A fitted model's guesses for materials that may not exist:

formula & space group & theory & shear modulus μ [GPa] \\
\hline
Sr7Pb2Mg6Ti8O31 & C2 & ML-r²SCAN & 89 \\
GeOTe & P213 & ML-r²SCAN & 15.4 \\
Ba6Hf3Cu4Ge3Rh2 & C2 & ML-r2SCAN+rVV10 & 17.6 \\
Nb4RuGe & I-4 & ML-PBEsol & 78 \\
Ga2S3 (digallium trisulfide) & Cc & ML-r2SCAN+rVV10 & 26.4 \\
YSc2Co3O9 & P-43m & ML-r2SCAN+rVV10 & 117 \\
Gd2Ru3Ge5 & Cmmm & ML-r²SCAN & 73 \\
Cr2(PO4)Br & P21/c & ML-r2SCAN+U & 38.6 \\